Predictions of a model fitted to DFT (not calculations)

When trigonal Nb$_3$TiLaBa$_4$O$_{15}$ in P3m1 is calculated with ML-r2SCAN, the electron band mass is 2.00 m0.
When BeSiN$_2$(100) contacted by FeAl$_3$Si$_2$(100) is calculated with ML-r2SCAN+rVV10 with HSE06 band edges (remark: this method failed a lab check), the n-type SBH is 3.27 eV.
When amorphous W43Ti37B20 is calculated with ML-r2SCAN (remark: a learned potential made the glass), the mass per unit volume is 11.37 g cm⁻³.
We ran ML-r2SCAN on cubic YTa(100) in Pm-3m and found that its surface energy per unit area is 1.24 J m-2.